Learned estimates of DFT results for known or invented materials (not calculations)

formula & space group & case & functional & remark & result \\
\hline
CsTl(SO4)2 & C2/m & - & ML-r²SCAN & - & conduction-band effective mass 1.26 m0 \\
a-SiO2/a-HfO2 heterostructure with a ternary oxide interlayer of 50 cation% Eu and 50 cation% La & - & - & ML-r²SCAN & a learned potential made the glass; this method failed a lab check; the HfO2 is largely crystalline & threshold-voltage change (ΔVTH) -0.547 V \\
Cd4Nb2O9 & P3c1 & (01-11) facet & ML-r²SCAN & - & surface energy γ 0.94 J/m^2 \\
Fe8La9O34Rb17 & R-3m & (0001) facet, from the bulk band edges & ML-HSE & - & valence band maximum below the vacuum level 3.02 eV \\